Estimates from a network trained on simulations:

ML-r²SCAN with hybrid band edges run on amorphous Sn0.5Ta0.5O1.93N0.21 on 4H-SiC (remark: a learned potential made the glass; this method failed a lab check) finished: conduction band step from 4H-SiC to Sn0.5Ta0.5O1.93N0.21 = -0.4 eV
ML-r²SCAN with hybrid band edges run on 4H-SiC channel with an a-Zr0.5Sc0.5O0.7N0.7 dielectric (remark: a learned potential made the glass; this method failed a lab check) finished: conduction band step from 4H-SiC to Zr0.5Sc0.5O0.7N0.7 = -0.4 eV
ML-r²SCAN with hybrid band edges run on Si channel with an a-Nd0.6Al0.4O1.5 dielectric (remark: a learned potential made the glass; this method failed a lab check; 4f levels left out) finished: conduction band step from Si to Nd0.6Al0.4O1.5 = 1.9 eV
ML-r²SCAN with hybrid band edges run on GaN channel with an a-Mg0.7Nb0.3O1.45 dielectric (remark: a learned potential made the glass; this method failed a lab check) finished: conduction band step from GaN to Mg0.7Nb0.3O1.45 = 1.2 eV
ML-r²SCAN with hybrid band edges run on MoS2 monolayer channel with an a-HfMgO3 dielectric (remark: a learned potential made the glass; this method failed a lab check) finished: conduction band step from MoS2 to HfMgO3 = 3.0 eV
ML-r²SCAN with hybrid band edges run on InGaAs2 channel with an a-B0.8Ba0.2O1.02N0.25 dielectric (remark: a learned potential made the glass; this method failed a lab check) finished: conduction band step from InGaAs2 to B0.8Ba0.2O1.02N0.25 = 3.7 eV
ML-r²SCAN with hybrid band edges run on 4H-SiC channel with an a-Al0.8Nb0.2O1.7 dielectric (remark: a learned potential made the glass; this method failed a lab check) finished: conduction band step from 4H-SiC to Al0.8Nb0.2O1.7 = 0.4 eV
ML-r²SCAN with hybrid band edges, after melting in r²SCAN run on amorphous Zr0.8Sc0.2O1.9 on GaAs (remark: this method failed a lab check) finished: conduction band step from GaAs to Zr0.8Sc0.2O1.9 = 1.6 eV
ML-r²SCAN with hybrid band edges run on GaN channel with an a-Nb0.9Ca0.1O2.35 dielectric (remark: a learned potential made the glass; this method failed a lab check) finished: conduction band step from GaN to Nb0.9Ca0.1O2.35 = 0.9 eV
ML-r²SCAN with hybrid band edges run on GaN channel with an a-ScTe1.09N0.27 dielectric (remark: a learned potential made the glass; this method failed a lab check) finished: conduction band step from GaN to Sc1Te1.09N0.27 = 0.9 eV
ML-r²SCAN with hybrid band edges run on Ge channel with an a-Al0.8Ba0.2O0.85N0.37 dielectric (remark: a learned potential made the glass; this method failed a lab check) finished: conduction band step from Ge to Al0.8Ba0.2O0.85N0.37 = 2.2 eV
ML-r²SCAN with hybrid band edges run on GaN channel with an a-Al0.5La0.5O1.29N0.14 dielectric (remark: a learned potential made the glass; this method failed a lab check) finished: conduction band step from GaN to Al0.5La0.5O1.29N0.14 = 1.9 eV
ML-r²SCAN with hybrid band edges run on SiGe channel with an a-Zr0.8Mg0.2O1.8 dielectric (remark: a learned potential made the glass; this method failed a lab check) finished: conduction band step from SiGe to Zr0.8Mg0.2O1.8 = 1.7 eV
ML-r²SCAN with hybrid band edges run on MoS2 monolayer channel with an a-Zr0.8Er0.2O1.63N0.18 dielectric (remark: a learned potential made the glass; this method failed a lab check; 4f levels left out) finished: conduction band step from MoS2 to Zr0.8Er0.2O1.63N0.18 = 2.1 eV
ML-r²SCAN with hybrid band edges run on amorphous Hf1O1.71N0.19 on Ge (remark: a learned potential made the glass; this method failed a lab check) finished: conduction band step from Ge to Hf1O1.71N0.19 = 2.4 eV
ML-r²SCAN with hybrid band edges run on amorphous Ga0.7Zr0.3O1.65 on monolayer WS2 (remark: a learned potential made the glass; this method failed a lab check) finished: conduction band step from WS2 to Ga0.7Zr0.3O1.65 = 0.5 eV
ML-r²SCAN with hybrid band edges run on amorphous Ca0.6Ti0.4O1.4 on Si (remark: a learned potential made the glass; this method failed a lab check) finished: conduction band step from Si to Ca0.6Ti0.4O1.4 = 1.2 eV
ML-r²SCAN with hybrid band edges run on 4H-SiC channel with an a-Tb0.7Dy0.3O1.5 dielectric (remark: a learned potential made the glass; this method failed a lab check; 4f levels left out) finished: conduction band step from 4H-SiC to Tb0.7Dy0.3O1.5 = -0.3 eV
ML-r²SCAN with hybrid band edges run on amorphous La0.7Ga0.3O1.29N0.14 on InAlAs2 (remark: a learned potential made the glass; this method failed a lab check) finished: conduction band step from InAlAs2 to La0.7Ga0.3O1.29N0.14 = 1.5 eV
ML-r²SCAN with hybrid band edges run on GaN channel with an a-La0.6Si0.4O1.46N0.16 dielectric (remark: a learned potential made the glass; this method failed a lab check) finished: conduction band step from GaN to La0.6Si0.4O1.46N0.16 = 2.3 eV
ML-r²SCAN with hybrid band edges run on GaN channel with an a-Sc0.9Hf0.1O1.55 dielectric (remark: a learned potential made the glass; this method failed a lab check) finished: conduction band step from GaN to Sc0.9Hf0.1O1.55 = 1.7 eV
ML-r²SCAN with hybrid band edges run on 4H-SiC channel with an a-Ge0.8Nd0.2O1.9 dielectric (remark: a learned potential made the glass; this method failed a lab check; 4f levels left out) finished: conduction band step from 4H-SiC to Ge0.8Nd0.2O1.9 = 0.1 eV
ML-r²SCAN with hybrid band edges run on 4H-SiC channel with an a-Ta0.8Ti0.2O2.06N0.23 dielectric (remark: a learned potential made the glass; this method failed a lab check) finished: conduction band step from 4H-SiC to Ta0.8Ti0.2O2.06N0.23 = 0.0 eV
ML-r²SCAN with hybrid band edges run on Ga2AsSb channel with an a-MgZnO2 dielectric (remark: a learned potential made the glass; this method failed a lab check) finished: conduction band step from Ga2AsSb to MgZnO2 = 0.8 eV